# Output of a DFT surrogate for known or invented materials

ML-r2SCAN+rVV10 with HSE06 band edges run on R-3 MgTiO3(01-12) on P42/mnm SnO2(110) finished: VBM of MgTiO3 relative to SnO2 = -0.23 eV
ML-r2SCAN+rVV10 with HSE06 band edges run on tetragonal Si3Ge(112) [diamond structure (110)]/orthorhombic InVO4(001) finished: VBM of Si3Ge relative to InVO4 = 3.26 eV
ML-r2SCAN+rVV10 with HSE06 band edges run on hexagonal PbI2(0001) [4H polytype]/cubic Na2O(111) finished: VBM of PbI2 relative to Na2O = -1.88 eV
ML-r2SCAN+rVV10 with HSE06 band edges run on cubic BaO(100)/cubic La2Zr2O7(110) finished: VBM of BaO relative to La2Zr2O7 = 1.39 eV
ML-r2SCAN+rVV10 with HSE06 band edges run on cubic TlBr(110)/TiO2(110) [P42/mnm] finished: VBM of TlBr relative to TiO2 = 1.73 eV
ML-r2SCAN+rVV10 with HSE06 band edges run on tetragonal Sr3Ti2O7(001)/HgO(100) [Fm-3m] finished: VBM of Sr3Ti2O7 relative to HgO = -0.32 eV
ML-r2SCAN+rVV10 with HSE06 band edges run on tetragonal InGaP2(100) [zincblende (110)]/orthorhombic PtF4(100) finished: VBM of InGaP2 relative to PtF4 = 1.45 eV
ML-r2SCAN+rVV10 with HSE06 band edges run on cubic GaN(110)/orthorhombic SrHfO3(001) finished: VBM of GaN relative to SrHfO3 = 1.72 eV
ML-r2SCAN+rVV10 with HSE06 band edges run on cubic BeTe(110)/cubic PbF2(110) finished: VBM of BeTe relative to PbF2 = 3.59 eV
ML-r2SCAN+rVV10 with HSE06 band edges run on trigonal Rb2PtC2(11-20)/cubic LaN(100) finished: VBM of Rb2PtC2 relative to LaN = -0.07 eV
ML-r2SCAN+rVV10 with HSE06 band edges run on orthorhombic BaPdS2(110)/tetragonal ZrS2(101) finished: VBM of BaPdS2 relative to ZrS2 = 0.91 eV
ML-r2SCAN+rVV10 with HSE06 band edges run on orthorhombic DyCl3(010)/orthorhombic Cu2MgSiS4(010) (remark: 4f levels left out) finished: VBM of DyCl3 relative to Cu2MgSiS4 = -2.43 eV
ML-r2SCAN+rVV10 with HSE06 band edges run on cubic GaSb(110)/tetragonal OsAl2(001) finished: VBM of GaSb relative to OsAl2 = 0.56 eV
ML-r2SCAN+rVV10 with HSE06 band edges run on hexagonal MoSe2(0001)/rhombohedral TiNb3O6(10-11) finished: VBM of MoSe2 relative to TiNb3O6 = -0.19 eV
ML-r2SCAN+rVV10 with HSE06 band edges run on trigonal Ge2As2Te5(0001)/monoclinic ScAl3N4(010) [wurtzite (11-20)] finished: VBM of Ge2As2Te5 relative to ScAl3N4 = 1.36 eV
ML-r2SCAN+rVV10 with HSE06 band edges run on cubic RbF(100)/tetragonal K2MgH4(001), fit 2 finished: VBM of RbF relative to K2MgH4 = -3.84 eV